Neural-network predictions for possibly hypothetical materials (not calculations)

ML-r2SCAN with HSE06 band edges predicts that Ni2Ge on Si(111), with segregated Ba (remark: this method failed a lab check) has an n-type barrier height of 0.38 eV.
ML-r2SCAN with HSE06 band edges gives Ca<sub>5</sub>Si<sub>3</sub> on top of O-terminated diamond(111) (remark: this method failed a lab check) an n-type barrier height of 3.64 eV.
ML-r2SCAN with HSE06 band edges predicts that Mg<sub>2</sub>Er on top of GaN(0001) (remark: this method failed a lab check; 4f levels left out) has an n-type barrier height of 0.63 eV.
ML-r2SCAN with HSE06 band edges predicts that Hf<sub>5</sub>Ga<sub>3</sub> on top of ZnSe(001) (remark: this method failed a lab check) has an n-type barrier height of 0.94 eV.
ML-r2SCAN with HSE06 band edges gives TaB on Ga2AsSb(001) (remark: this method failed a lab check) an n-type barrier height of 0.19 eV.
ML-r2SCAN with HSE06 band edges gives Ni<sub>3</sub>Sn<sub>4</sub> on top of N-terminated diamond(111) (remark: this method failed a lab check) an n-type barrier height of 0.70 eV.
ML-r2SCAN with HSE06 band edges gives PdGa<sub>5</sub> on top of α-Ga<sub>2</sub>O<sub>3</sub>(11-20) (remark: this method failed a lab check) an n-type barrier height of 0.61 eV.
ML-r2SCAN with HSE06 band edges predicts that LaZn4 on ZnTe(001) (remark: this method failed a lab check) has an n-type barrier height of 0.80 eV.
ML-r2SCAN with HSE06 band edges predicts that Pd3B on Ge(001) (remark: this method failed a lab check) has an n-type barrier height of 0.62 eV.
ML-r2SCAN with HSE06 band edges predicts that TaNi2 on In2AsP(110) (remark: this method failed a lab check) has an n-type barrier height of -0.09 eV.
ML-r2SCAN with HSE06 band edges predicts that Ta2Ni on GaN(000-1) (remark: this method failed a lab check) has an n-type barrier height of 0.90 eV.
ML-r2SCAN with HSE06 band edges gives HfSi on top of AlN(10-10) (remark: this method failed a lab check) an n-type barrier height of 2.48 eV.
ML-r2SCAN with HSE06 band edges predicts that Mo on top of H-terminated diamond(111) (remark: this method failed a lab check) has an n-type barrier height of 4.49 eV.
ML-r2SCAN with HSE06 band edges predicts that BaSi on top of GaN(0001) (remark: this method failed a lab check) has an n-type barrier height of 0.35 eV.
ML-r2SCAN with HSE06 band edges predicts that Ni<sub>5</sub>Ga<sub>3</sub> on top of 3C-SiC(001) (remark: this method failed a lab check) has an n-type barrier height of 0.72 eV.
ML-r2SCAN with HSE06 band edges predicts that LaPt<sub>5</sub> on top of ZnSe(001) (remark: this method failed a lab check) has an n-type barrier height of 1.15 eV.
ML-r2SCAN with HSE06 band edges gives VPd<sub>2</sub> on top of 4H-SiC(0001) (remark: this method failed a lab check) an n-type barrier height of 1.53 eV.
ML-r2SCAN with HSE06 band edges predicts that V3Si on AlGaN2(0001) (remark: this method failed a lab check) has an n-type barrier height of 0.87 eV.
ML-r2SCAN with HSE06 band edges gives TaPd3 on Si(111) (remark: this method failed a lab check) an n-type barrier height of 0.61 eV.
ML-r2SCAN with HSE06 band edges predicts that LaC<sub>2</sub> on top of Ge(110) (remark: this method failed a lab check) has an n-type barrier height of 0.52 eV.
ML-r2SCAN with HSE06 band edges gives Mo<sub>2</sub>C on top of diamond(111) (remark: this method failed a lab check) an n-type barrier height of 4.31 eV.
ML-r2SCAN with HSE06 band edges gives NbCr<sub>2</sub> on top of GaN(000-1) (remark: this method failed a lab check) an n-type barrier height of 0.61 eV.
ML-r2SCAN with HSE06 band edges gives ScPd<sub>2</sub>Ga on top of AlAs(001) (remark: this method failed a lab check) an n-type barrier height of 0.67 eV.
ML-r2SCAN with HSE06 band edges predicts that Fe<sub>3</sub>Si on top of AlGaAs<sub>2</sub>(110) (remark: this method failed a lab check) has an n-type barrier height of 0.71 eV.